{"compound": "a-Si18.1Ta13.9Al2.8O45N20.2", "method": "ML-DFT-r2SCAN", "remark": "a learned potential made the glass", "energy of formation [eV per atom]": -2.26}
{"compound": "amorphous As33S67", "method": "ML-r2SCAN+D3", "remark": "a learned potential made the glass", "energy of formation [eV per atom]": -0.03}
{"compound": "amorphous Al97Mg3 oxide", "method": "ML-DFT-r2SCAN", "remark": "a learned potential made the glass", "energy of formation [eV per atom]": -3.09}
{"compound": "amorphous Si96La4 oxide", "method": "ML-DFT-r2SCAN", "remark": "a learned potential made the glass", "energy of formation [eV per atom]": -2.95}
{"compound": "a-Si-Al-Ta-O (cation ratio Si:Al:Ta = 61:21:18)", "method": "ML-DFT-r2SCAN", "remark": "a learned potential made the glass", "energy of formation [eV per atom]": -2.94}
{"compound": "amorphous Al56Mg22As19Ti3 oxide", "method": "ML-DFT-r2SCAN", "remark": "a learned potential made the glass", "energy of formation [eV per atom]": -2.86}
{"compound": "a-Al20.6Si17.5O53.8N8", "method": "ML-DFT-r2SCAN", "remark": "a learned potential made the glass", "energy of formation [eV per atom]": -2.73}
{"compound": "amorphous Si-doped Al2O3 (19 cation % Si)", "method": "ML-DFT-r2SCAN", "remark": "a learned potential made the glass", "energy of formation [eV per atom]": -3.07}